Machine-learning estimates, not calculations

Hf0.5Zr0.5O2 in hafnia's polar orthorhombic form, with Hf and Zr in alternate (001) planes, S-on-O substitution adjacent to an empty Hf lattice site; estimated HSE06; complex binding energy for total charge +2 6.53 eV